Surrogate-model predictions

TiSi₂(010) (Cmcm) on top of Cu₂ZnGeSe₄(103) by surrogate r²SCAN+rVV10 (remark: this method failed a lab check: work of separation) -> ideal work of separation (W_sep) 1.7 J m-2
RhSi(111) on top of Au(111) by surrogate r²SCAN+rVV10 -> ideal work of separation (W_sep) 2.6 J m-2
AuSn₄(010) on top of Al(100) by surrogate r²SCAN+rVV10 -> ideal work of separation (W_sep) 1.4 J m-2
Mo₂N(001) on top of Ni₃Se₂(101̄1) by surrogate r²SCAN+rVV10 -> ideal work of separation (W_sep) 2.4 J m-2